Rough figures, taken from calculations and perturbed at random.

What does approximate HSE06 + SOC give for the electron barrier from the first layer into the second of the AlAs1−xSbx (x = 0.25)/GaAs heterojunction, coherently strained to (001)-oriented GaAs? about -0.26 eV.
The approximate dielectric-dependent hybrid + SOC data give the electron barrier from the first layer into the second for the PbZrxSn1−xO3 (x = 0.75)/BiInO3 heterojunction, coherently strained to (001)-oriented PbZr0.75Sn0.25O3 (remark: this method failed a lab check: barrier for electrons) as -0.1 eV.
System: Hg0.375Zn0.625Se/Hg0.4375Mg0.5625Se on InP(001); functional: approximate HSE06 + SOC; electron barrier from the first layer into the second: 0.2 eV.
Applied to the β-(AlxGa1−x)2O3 (x = 0.75)/β-AlInxGa1−xO3 (x = 0.25) heterojunction, coherently strained to (010)-oriented β-AlIn0.25Ga0.75O3, approximate dielectric-dependent hybrid + SOC gives the electron barrier from the first layer into the second as -1.1 eV.
Note on the AlxGa1−xSb (x = 0.75)/InAs heterojunction, coherently strained to (001)-oriented InAs: electron barrier from the first layer into the second with approximate HSE06 + SOC is -1.45 eV.
If you need the electron barrier from the first layer into the second for the Zn0.125Mg0.875S0.6875Se0.3125/ZnS0.6875Se0.0625Te0.25 heterojunction, coherently strained to (001)-oriented ZnSe, approximate HSE06 + SOC gives about -0.5 eV.
With the approximate HSE06 + SOC functional, the electron barrier from the first layer into the second for the Al0.0625Ga0.9375As0.125Sb0.875/InxGa1−xAs (x = 0.9375) heterojunction, coherently strained to (001)-oriented InAs works out to about -0.7 eV.
At the approximate HSE06 + SOC level, the electron barrier from the first layer into the second for Si0.0625Ge0.9375/Si0.875Sn0.125 on Si0.0625Ge0.9375(001) is about -0.33 eV.
The approximate HSE06 + SOC value of the electron barrier from the first layer into the second for the InxGa1−xAs (x = 0.25)/InxAl1−xAs (x = 0.1875) heterojunction, coherently strained to (001)-oriented GaAs is about 0.4 eV.
When the Si1−xGex (x = 0.1875)/Ge heterojunction, coherently strained to (001)-oriented Si0.8125Ge0.1875 is treated with approximate HSE06 + SOC, the electron barrier from the first layer into the second is 0.5 eV.
[approximate HSE06 + SOC] The electron barrier from the first layer into the second for AlAs0.75Sb0.25/Al0.5625Ga0.4375As on AlAs(001) is 0.45 eV.
Within the approximate dielectric-dependent hybrid + SOC approximation, the electron barrier from the first layer into the second for the β-(AlxIn1−x)2O3 (x = 0.75)/β-Al0.75In0.5Ga0.75O3 heterojunction, coherently strained to (010)-oriented β-Al0.75In0.5Ga0.75O3 takes the value about -0.7 eV.
This section concerns the AlxGa1−xN (x = 0.6875)/AlxGa1−xN (x = 0.5625) heterojunction, coherently strained to (0001)-oriented AlN, whose electron barrier from the first layer into the second in approximate HSE06 + SOC is -0.22 eV.
Density functional theory with approximate HSE06 + SOC puts the electron barrier from the first layer into the second for the ZnS/HgxMg1−xS (x = 0.3125) heterojunction, coherently strained to (001)-oriented Zn0.3125Mg0.6875S at -0.88 eV.
Method: approximate HSE06 + SOC; property: electron barrier from the first layer into the second; structure: the ZnS0.125Se0.375Te0.5/InP heterojunction, coherently strained to (110)-oriented InP (remark: this method failed a lab check: barrier for electrons); value: -0.56 eV.
When the HgxCd1−xS (x = 0.1875)/HgxCd1−xS (x = 0.625) heterojunction, coherently strained to (001)-oriented InP is treated with approximate HSE06 + SOC, the electron barrier from the first layer into the second is -0.63 eV.
The table lists the approximate HSE06 + SOC electron barrier from the first layer into the second for the GaAs1−xPx (x = 0.1875)/InxGa1−xP (x = 0.3125) heterojunction, coherently strained to (001)-oriented AlAs0.1875P0.8125 as -0.01 eV.
